Estimates, from a fitted model

# ML-estimated polycrystalline shear modulus [GPa]; ML-estimated atomic volume Ω [Å³]; ML-estimated bulk modulus [GPa]; ML-estimated Debye temperature θ_D [kelvin]; ML-estimated enthalpy of formation [eV per atom]
MnPd12 is 53 14.9 180 276 -0.10
Al6MoO12 is 89 10.3 160 732 -3.1
Si0.79Ge0.0004Mg2Sn0.2Sb0.0096 [Fm-3m] is 44.4 22 52 506 -0.23
Al2BaGd2O7 is 94 12.3 160 506 -3.6
Ti3Sn0.2Ge0.8C2 is 128 12.5 180 696 -0.9
Mg1.6Eu0.4Si0.49Sn0.5Bi0.01 is 37.1 24 46 328 -0.44
Mg1.9Ti0.1Ge0.49Sn0.5Bi0.01 [Fm-3m] is 38.0 23 50 374 -0.32
K0.968Ca0.05Al0.95Ni0.032Sn2O6 is 66 13.2 130 486 -2.3
HO3Rb2 is 9.4 17.6 26 204 -1.2
CoTi7 is 37.4 16.5 110 344 -0.09
BMn3 is 119 10.0 180 571 -0.26
Al3Bi5O12 is 43.9 14.0 78 328 -2.1
Sn2Mo5B2Ge is 91 14.6 200 363 -0.24
WC4O4 is 13.6 16.1 24 259 -0.8
Sr(LiS)2 is 33.9 20.0 48 408 -1.9
Hf1.79Nb0.21Si is 96 18.5 140 339 -0.78